## sodium ytterbium holmium oxide (Na$_3$Yb$_2$HoO$_6$) [#166]
ML-r2SCAN results
valence-band density-of-states effective mass: 7.3 mₑ